# Predictions of a model fitted to DFT for possibly hypothetical materials

- GaSb/In0.625Al0.375As0.625Sb0.375 heterojunction, (001) orientation, at the in-plane lattice constant of GaSb: ML-HSE06 + SOC (remark: this method failed a lab check) Ec(second layer) - Ec(first layer) -0.29 eV